Surrogate-model predictions

Compound	Space group	Case	Method	Result
o-hafnia	Pca21	pair made of Nb replacing Hf and Mo replacing Hf	ML-estimated HSE06 hybrid DFT	binding energy (Mo_Hf (q = +1) + Nb_Hf (q = +1) → (Mo_Hf–Nb_Hf) (q = +2), isolated defects minus complex) 0.02 eV
BN	F-43m	Ta on B's site next to Y on B's site	estimated HSE06 hybrid DFT	binding energy (neutral defects, isolated defects minus complex) 0.76 eV
4H-SiC	P63mc	Cd on Si's site next to interstitial H	estimated HSE06 hybrid DFT	binding energy (neutral defects, isolated defects minus complex) 3.34 eV
wurtzite GaN	P63mc	In on Ga's site next to Y on Ga's site	estimated HSE06 hybrid DFT	binding energy (neutral defects, isolated defects minus complex) -0.05 eV
rutile stannic oxide	-	pair made of Sr replacing Sn and N replacing O	ML-estimated HSE06 hybrid DFT	binding energy (N_O (q = +2) + Sr_Sn (q = 0) → (N_O–Sr_Sn) (q = +2), isolated defects minus complex) 3.62 eV
cubic yttria	-	pair made of Be in an interstitial position and Mn replacing Y	ML-HSE06 hybrid DFT	binding energy (Mn_Y (q = +1) + Be_i (q = +2) → (Mn_Y–Be_i) (q = +3), isolated defects minus complex) -0.08 eV
zinc-blende gallium antimonide	-	pair made of Sc replacing Ga and Cl replacing Sb	ML-estimated HSE06 hybrid DFT	binding energy (Cl_Sb (q = 0) + Sc_Ga (q = 0) → (Cl_Sb–Sc_Ga) (q = 0), isolated defects minus complex) 0.65 eV
zinc-blende GaAs	F-43m	O on As's site next to P on Ga's site	surrogate HSE06 hybrid DFT	binding energy (O_As (q = -1) + P_Ga (q = 0) → (O_As–P_Ga) (q = -1), isolated defects minus complex) 1.31 eV
alpha-Al2O3	R-3c	Zr on Al's site next to interstitial C	ML-estimated HSE06 hybrid DFT	binding energy (neutral defects, isolated defects minus complex) 2.73 eV
diamond cubic silicon	Fd-3m	pair made of substitutional Zn and substitutional Au	estimated HSE06 hybrid DFT	binding energy (neutral defects, isolated defects minus complex) 1.68 eV
rutile titania	-	pair made of Sn replacing Ti and C replacing O	ML-estimated HSE06 hybrid DFT	binding energy (C_O (q = +6) + Sn_Ti (q = 0) → (C_O–Sn_Ti) (q = +6), isolated defects minus complex) 0.08 eV
HfSiO4	I41/amd	Cd on Si's site next to N on O's site	surrogate HSE06 hybrid DFT	binding energy (Cd_Si (q = 0) + N_O (q = +1) → (Cd_Si–N_O) (q = +1), isolated defects minus complex) 3.26 eV
cubic BAs	F-43m	Fe on B's site next to P on B's site	ML-predicted HSE06 hybrid DFT	binding energy (Fe_B (q = -1) + P_B (q = +1) → (Fe_B–P_B) (q = 0), isolated defects minus complex) 0.61 eV
tungstenite (tungsten disulphide)	P63/mmc	pair made of Re replacing W and Mo replacing W	surrogate HSE06 hybrid DFT	binding energy (neutral defects, isolated defects minus complex) -0.12 eV
fluorite calcium fluoride	-	pair made of Na replacing Ca and Al replacing Ca	surrogate HSE06 hybrid DFT	binding energy (Fermi energy at the conduction band edge, isolated defects minus complex) -0.23 eV
cubic carbon	Fd-3m	pair made of substitutional O and substitutional Mn	ML-HSE06 hybrid DFT	binding energy (Mn_C (q = 0) + O_C (q = 0) → (Mn_C–O_C) (q = 0), isolated defects minus complex) 4.63 eV
α-quartz germania	P3121	pair made of F in an interstitial position and Y replacing Ge	estimated HSE06 hybrid DFT	binding energy (Fermi energy at mid-gap, isolated defects minus complex) 0.22 eV
monoclinic zirconium dioxide	P21/c	pair made of Co in an interstitial position and a missing Zr atom	ML-predicted HSE06 hybrid DFT	binding energy (neutral defects, isolated defects minus complex) 6.15 eV
monoclinic HZO	Pc	pair made of a missing O atom and Re replacing Zr, an ordered alloy	ML-HSE06 hybrid DFT	binding energy (Re_Zr (q = +3) + v_O (q = +2) → (Re_Zr–v_O) (q = +5), isolated defects minus complex) -0.43 eV
quartz (silicon dioxide)	P3221	pair made of Sr replacing Si and Nb replacing Si	ML-predicted HSE06 hybrid DFT	binding energy (Nb_Si (q = 0) + Sr_Si (q = -2) → (Nb_Si–Sr_Si) (q = -2), isolated defects minus complex) 0.47 eV
sphalerite (zinc sulphide)	-	pair made of Re replacing Zn and Cl replacing S	surrogate HSE06 hybrid DFT	binding energy (Cl_S (q = +1) + Re_Zn (q = +2) → (Cl_S–Re_Zn) (q = +3), isolated defects minus complex) -1.03 eV
β-silicon nitride	-	pair made of Sc replacing Si and Ge replacing Si	surrogate HSE06 hybrid DFT	binding energy (Ge_Si (q = 0) + Sc_Si (q = 0) → (Ge_Si–Sc_Si) (q = 0), isolated defects minus complex) 0.02 eV
cubic scandia	Ia-3	pair made of a missing O atom and Te replacing O	ML-predicted HSE06 hybrid DFT	binding energy (neutral defects, isolated defects minus complex) 0.89 eV
alpha-SnO	P4/nmm	Ag on Sn's site next to Zn on Sn's site	ML-predicted HSE06 hybrid DFT	binding energy (Fermi energy at the valence band edge, isolated defects minus complex) 0.32 eV
wurtzite aluminum nitride	P63mc	pair made of Y replacing Al and Fe replacing Al	ML-estimated HSE06 hybrid DFT	binding energy (Fe_Al (q = 0) + Y_Al (q = 0) → (Fe_Al–Y_Al) (q = 0), isolated defects minus complex) 0.09 eV
ceria (CeO2)	Fm-3m	C on O's site next to La on Ce's site	surrogate HSE06 hybrid DFT	binding energy (C_O (q = +4) + La_Ce (q = -1) → (C_O–La_Ce) (q = +3), isolated defects minus complex) 0.97 eV
2H-molybdenum disulphide	-	pair made of Sn replacing Mo and F replacing S	surrogate HSE06 hybrid DFT	binding energy (F_S (q = 0) + Sn_Mo (q = -2) → (F_S–Sn_Mo) (q = -2), isolated defects minus complex) 0.75 eV
zinc-blende ZnSe	F-43m	Ag on Zn's site next to B on Zn's site	ML-predicted HSE06 hybrid DFT	binding energy (Fermi energy at the valence band edge, isolated defects minus complex) 0.33 eV
zircon-type ZrSiO4	-	pair made of Zn replacing Zr and Ga replacing O	estimated HSE06 hybrid DFT	binding energy (Ga_O (q = +3) + Zn_Zr (q = -2) → (Ga_O–Zn_Zr) (q = +1), isolated defects minus complex) 3.57 eV
rhombohedral LAO	-	pair made of Re replacing Al and Ga replacing La	estimated HSE06 hybrid DFT	binding energy (Ga_La (q = -2) + Re_Al (q = 0) → (Ga_La–Re_Al) (q = -2), isolated defects minus complex) 0.76 eV
monoclinic IGZO	P2/m	pair made of Re replacing In and K replacing Ga, an ordered alloy	surrogate HSE06 hybrid DFT	binding energy (K_Ga (q = -1) + Re_In (q = +4) → (K_Ga–Re_In) (q = +3), isolated defects minus complex) 1.27 eV
2H-tungsten diselenide	-	pair made of Zr replacing W and In replacing W	ML-HSE06 hybrid DFT	binding energy (In_W (q = -1) + Zr_W (q = 0) → (In_W–Zr_W) (q = -1), isolated defects minus complex) 0.17 eV